Estimates for ideal, clean interfaces

Formula, Functional, Remark, Work of separation [J/m²]
Cmmm Ta5B6(010) on Fm-3m ZrC(100), ML-estimated r²SCAN+rVV10, -, 3.53
Rb₂Te (110)/CdO (100), ML-estimated r²SCAN+rVV10, -, 0.41
Fd-3m PrMg2(111) on I4/mmm Ca4P2O(001), ML-estimated r²SCAN+rVV10, this method failed a lab check: work of separation, 1.07
Mo₃Ga (111)/CoAl (110), ML-estimated r²SCAN+rVV10, -, 3.89
TaS₂ (0001)/Cr₃C₂ (100), ML-estimated r²SCAN+rVV10, -, 2.59
V₃S (101)/Mo₅Si₃ (101), ML-estimated r²SCAN+rVV10, -, 4.56
P63/mmc GaS(0001) on P-3m1 SrZn2P2(0001), ML-estimated r²SCAN+rVV10, -, 0.3
Zr₃Te (100)/TaRu (101), ML-estimated r²SCAN+rVV10, -, 3.15